Estimated by a model fitted to DFT

{"formula": "LaCd(111) (Pm-3m)/SrTl(100) (Pm-3m) stack", "xc": "ML-r2SCAN+rVV10", "work of separation (WoS) [J/m2]": 1.8}
{"formula": "Cmc21 WP2(010) on I41/amd ThSiO4(110)", "xc": "ML-r2SCAN+rVV10", "remark": "this method failed a lab check: work of separation", "work of separation (WoS) [J/m2]": 1}
{"formula": "Ni3P(110) (I-4)/PaAs(100) (Fm-3m) stack", "xc": "ML-r2SCAN+rVV10", "work of separation (WoS) [J/m2]": 2.53}
{"formula": "film of Tl(0001) on TiAl-terminated Ti3AlN(001)", "xc": "ML-r2SCAN+rVV10", "remark": "this method has passed no lab check, and failed one on pairs that react", "interfacial cleavage energy [J/m2]": 1.56}
{"formula": "CaCl2(010) (Pnnm)/CaSe(100) (Fm-3m) stack", "xc": "ML-r2SCAN+rVV10", "work of separation (WoS) [J/m2]": 0.58}
{"formula": "Cu(111) (Fm-3m)/VTc(110) (Pm-3m) stack", "xc": "ML-r2SCAN+rVV10", "work of separation (WoS) [J/m2]": 3.99}
{"formula": "P-6m2 TaN(10-10) on P-3m1 ZrTe2(0001)", "xc": "ML-r2SCAN+rVV10", "work of separation (WoS) [J/m2]": 0.38}
{"formula": "TiAl(001) (P4/mmm)/BiVO4(010) (C2/c) stack", "xc": "ML-r2SCAN+rVV10", "remark": "this method failed a lab check: work of separation", "work of separation (WoS) [J/m2]": 3.43}
{"formula": "film of CuZn(110) on RuB2(210)", "xc": "ML-r2SCAN+rVV10", "remark": "this method has passed no lab check, and failed one on pairs that react", "interfacial cleavage energy [J/m2]": 2.94}
{"formula": "Sc5Si3(10-10) (P63/mcm)/ScSe(100) (Fm-3m) stack", "xc": "ML-r2SCAN+rVV10", "work of separation (WoS) [J/m2]": 1.53}
{"formula": "ZnS(111)A (F-43m)/Sm2O2S(0001) (P-3m1) stack", "xc": "ML-r2SCAN+rVV10", "work of separation (WoS) [J/m2]": 0.81}
{"formula": "Fm-3m Pb(100) on P63/mmc V2AlC(0001)", "xc": "ML-r2SCAN+rVV10", "work of separation (WoS) [J/m2]": 2.64}
{"formula": "LaMg3(110) (Fm-3m)/Na(110) (Im-3m) stack", "xc": "ML-r2SCAN+rVV10", "work of separation (WoS) [J/m2]": 0.85}
{"formula": "NbPd3(001) (I4/mmm)/TiB(101) (Pnma) stack", "xc": "ML-r2SCAN+rVV10", "work of separation (WoS) [J/m2]": 4.34}
{"formula": "Ti3AlN(100) (Pm-3m)/BaBr2(001) (Pnma) stack", "xc": "ML-r2SCAN+rVV10", "remark": "this method failed a lab check: work of separation", "work of separation (WoS) [J/m2]": 0.74}
{"formula": "film of Cd(0001) on MoB2(01−12)", "xc": "ML-r2SCAN+rVV10", "remark": "this method has passed no lab check, and failed one on pairs that react", "interfacial cleavage energy [J/m2]": 2.13}
{"formula": "Ac(111) (Fm-3m)/TiSi2(001) (Fddd) stack", "xc": "ML-r2SCAN+rVV10", "work of separation (WoS) [J/m2]": 2.28}
{"formula": "I-4 Zr3Te(100) on Fm-3m Rh2P(100)", "xc": "ML-r2SCAN+rVV10", "work of separation (WoS) [J/m2]": 4.26}
{"formula": "Ca(111) on Si-ended Mo3Si(110) (A15 structure)", "xc": "ML-r2SCAN+rVV10", "remark": "this method has passed no lab check, and failed one on pairs that react", "interfacial cleavage energy [J/m2]": 2.41}
{"formula": "LiZnP(110) (F-43m)/YSF(10-10) (P63/mmc) stack", "xc": "ML-r2SCAN+rVV10", "work of separation (WoS) [J/m2]": 0.77}
{"formula": "Ti2InN(10-10) (P63/mmc)/HfTe2(0001) (P-3m1) stack", "xc": "ML-r2SCAN+rVV10", "work of separation (WoS) [J/m2]": 0.74}
{"formula": "Ge(111) (Fd-3m)/KTbS2(0001) (R-3m) stack", "xc": "ML-r2SCAN+rVV10", "work of separation (WoS) [J/m2]": 0.36}
{"formula": "Ce(001) on MgCO3(10−14) (calcite structure)", "xc": "ML-r2SCAN+rVV10", "remark": "this method failed a lab check: a work of adhesion's change between two substrates", "interfacial cleavage energy [J/m2]": 0.64}
{"formula": "Pm-3m ZrIr3(110) on P63/mmc LiO(11-20)", "xc": "ML-r2SCAN+rVV10", "remark": "this method failed a lab check: work of separation", "work of separation (WoS) [J/m2]": 4.66}
{"formula": "P63/mmc ZrNi3(0001) on Cmc21 MoP2(111)", "xc": "ML-r2SCAN+rVV10", "work of separation (WoS) [J/m2]": 3.4}
{"formula": "MgSb2O6(100) (P42/mnm)/Ag2O(110) (Pn-3m) stack", "xc": "ML-r2SCAN+rVV10", "work of separation (WoS) [J/m2]": 0.85}
{"formula": "HfB2(11-20) (P6/mmm)/Nb3Te(100) (Pm-3n) stack", "xc": "ML-r2SCAN+rVV10", "work of separation (WoS) [J/m2]": 4.7}
{"formula": "Sb(0001) (R-3m)/Zr5Al3C(0001) (P63/mcm) stack", "xc": "ML-r2SCAN+rVV10", "work of separation (WoS) [J/m2]": 1.95}
{"formula": "V2GaC(0001) (P63/mmc)/KAuO2(011) (Pmmm) stack", "xc": "ML-r2SCAN+rVV10", "remark": "this method failed a lab check: work of separation", "work of separation (WoS) [J/m2]": 4.43}
{"formula": "HoTe(100) (Fm-3m)/SiC(100) (F-43m) stack", "xc": "ML-r2SCAN+rVV10", "remark": "this method failed a lab check: work of separation", "work of separation (WoS) [J/m2]": 2.72}
{"formula": "ZnIn2Te4(100) (I-4)/CsBr(100) (Pm-3m) stack", "xc": "ML-r2SCAN+rVV10", "work of separation (WoS) [J/m2]": 0.2}
{"formula": "TaNi2(001) (I4/mmm)/TlSbTe2(0001) (R-3m) stack", "xc": "ML-r2SCAN+rVV10", "remark": "this method failed a lab check: work of separation", "work of separation (WoS) [J/m2]": 1.88}